Estimates, from a fitted model

For each compound: ML-estimated energy gap [electron-volts]; ML-estimated mean atomic volume [Å³]; ML-estimated heat of formation [eV/atom]; ML-estimated bulk modulus [GPa]; ML-estimated Debye θ [K]
MgTiO2.98S0.02: 4.1, 10.3, -3.25, 162, 684
AuIn4.8W0.2Te8: 0.63, 33, -0.34, 28.7, 159
Mg0.31Ga1.69O3: 5.1, 10.9, -2.39, 172, 543
Sc2MnZnO6: 2.3, 10.4, -2.88, 191, 548
CeSe0.6O0.4F: 2.4, 18.5, -3.61, 93, 315
LiVCu3Te4: 1.0, 25, -0.40, 30.9, 190
B0.86Ga0.14As0.9P0.1: 1.8, 14.6, -0.17, 130, 588
CsSr2LaZrS6: 2.6, 28, -2.17, 39.8, 244